Task: estimate the ML-HSE06 hybrid DFT result for Co2ScBP2Se9S [P2_1/c].
Answer: predicted band gap 2.16 eV

Q: What does ML-HSE06 hybrid DFT give for a Cs4Si9S9(0 0 1) slab [P-1] (from the bulk band edges)?
A: The VBM depth below vacuum is 4.35 eV.

Q: What does ML-r2SCAN meta-GGA give for a Sc2La4SiAl(0001) slab [P-3m1]?
A: The vacuum work function is 2.86 eV.

Task: estimate the ML-r2SCAN+rVV10 result for Sn2NpCl8 [C2/m].
Answer: formation energy per atom -1.61 eV/atom

Q: What does ML-r2SCAN meta-GGA give for amorphous HfAlZnOxNy (Hf:Al:Zn = 59:25:16, O:N = 50:50) (remark: a learned potential made the glass)?
A: The static relative permittivity εr is 19.7.

Q: What does an ML model of a dielectric-dependent hybrid with spin–orbit coupling give for a β-Ga2O3/β-Ga1.75Al0.25O3 heterostructure grown on β-Al0.5Ga1.5O3(001) (remark: this method failed a lab check)?
A: The valence band offset (first layer relative to the second layer) is 0.00 eV.

Q: What does ML-r2SCAN with HSE06 band edges give for a silicon substitutional on antimony in Au3Y3Sb4 [I-43d] (at the allowed chemical potentials that minimize its formation energy) (remark: further charges may be stable)?
A: The formation energy (EF = Eg/2) is 0.96 eV.

Q: What does ML-r2SCAN+rVV10 with HSE06 band edges give for an α2-Ti3Al(0001)/cubic BeS(100) stack, fit 2 (remark: this method failed a lab check)?
A: The φBn is 1.34 eV.

Q: What does ML-HSE06 with spin–orbit coupling give for a ZnSe/CdSe heterostructure grown on GaAs(001) (remark: this method failed a lab check)?
A: The conduction band offset (second layer relative to the first layer) is -0.84 eV.

Q: What does ML-r2SCAN+rVV10 with HSE06 band edges give for P42/mnm GeO2(110) on P63/mmc MoTe2(0001)?
A: The valence band offset (film relative to the substrate) is -3.54 eV.

Task: estimate the ML model of a learned potential result for amorphous Ge0.16Si0.13Te0.31Se0.4.
Answer: density ρ 4.21 g cm⁻³

Q: What does ML-r2SCAN+rVV10 with HSE06 band edges give for WO3(−101) with a Sn(100) overlayer?
A: The φBn is 0.00 eV.

Task: estimate the ML-DD-RSH-CAM result for a barium-on-zinc antisite in ZnBa2N2 [I4/mmm] (remark: further charges may be stable).
Answer: ε(+/0) − Ev 0.82 eV

Task: estimate the ML-r2SCAN+rVV10 result for amorphous B–C–H (32 at.% B, 60 at.% C and 8 at.% H, density 2.450 g/cm³) (remark: a learned potential made the glass).
Answer: elastic modulus (E) 321 GPa

Task: estimate the ML-r2SCAN meta-GGA result for a pair of Co_Ge and Ge_Co antisite defects in Co2Ge (dicobalt germanide) [Pnma] (charge: 0).
Answer: energy cost of swapping two nearby atoms 1.13 eV

Q: What does ML-r2SCAN+rVV10 give for amorphous AlSrOxNy (Al:Sr = 74:26, O:N = 82:18) (remark: a learned potential made the glass)?
A: The formation energy is -2.88 eV/atom.

Q: What does ML-r2SCAN meta-GGA give for an InGa2Co3CuPPd4(1 0 0) slab [Imm2]?
A: The vacuum work function is 4.67 eV.

Task: estimate the ML-r2SCAN+rVV10 result for amorphous Ge0.27As0.45Te0.28 (remark: a learned potential made the glass).
Answer: elastic modulus (E) 29.7 GPa

Q: What does ML-r2SCAN with HSE06 band edges give for an oxygen-on-magnesium antisite in MgAg2SiO4 [Pmn2_1] (at the allowed chemical potentials that minimize its formation energy) (remark: further charges may be stable)?
A: The formation energy (EF = Eg/2) is 3.26 eV.

Q: What does ML-HSE06 hybrid DFT give for a nitrogen substitutional on oxygen in LaCuOSe (lanthanum copper oxyselenide) [P4/nmm] (remark: further charges may be stable)?
A: The ε(0/-) − Ev is 0.01 eV.

Task: estimate the ML-r2SCAN+rVV10 result for TlZrSeClO [P-1].
Answer: electron effective mass 1.12 mₑ

Task: estimate the ML-r2SCAN+U+rVV10 result for Bi2NiO5 [Pna21].
Answer: formation energy per atom -1.16 eV/atom

Task: estimate the ML-r2SCAN meta-GGA result for Mg15Cu [P-6m2].
Answer: ħω_p (r²SCAN) 5.88 eV

Q: What does ML-r2SCAN+U give for PbRhO4As [Pnma] (temperature: 300 K)?
A: The phonon thermal conductivity of the isotopically pure crystal is 2.44 W m-1 K-1.

Q: What does ML-r2SCANh give for In2Mg3O6 [I4/mmm] (remark: without LO-TO splitting)?
A: The highest-frequency Γ mode without LO–TO splitting is 685 cm^-1.

Task: estimate the ML-HSE06 hybrid DFT result for Cr on Mg's site in Mg3P2 [Ia-3] (remark: further charges may be stable).
Answer: ε(0/-) − Ev 1.80 eV

Q: What does ML-r2SCAN with HSE06 band edges give for the CoIn3/GaN(000-1) contact (remark: this method failed a lab check)?
A: The φBn is 1.66 eV.

Q: What does ML-r2SCAN with HSE06 band edges give for a tungsten substitutional on tantalum in Ta3N5 (tantalum(V) nitride) [Cmcm] (remark: further charges may be stable)?
A: The ε(0/-) − Ev is 2.32 eV.

Q: What does ML-r2SCAN meta-GGA give for W2Rb3KO14 [P-1]?
A: The effective mass (holes) is 24.3 mₑ.

Q: What does ML-r2SCAN meta-GGA give for Rh3Sc4Ge [Pmm2]?
A: The shear elastic modulus is 32.4 GPa.

Q: What does ML-r2SCAN meta-GGA give for BiZn3Pd12 [P4/mmm]?
A: The ωp is 3.86 eV.

Task: estimate the ML-r2SCAN+rVV10 with HSE06 band edges result for an orthorhombic MgB7(001)/SiO2(110) [I-42d] junction.
Answer: valence band offset (film relative to the substrate) 4.02 eV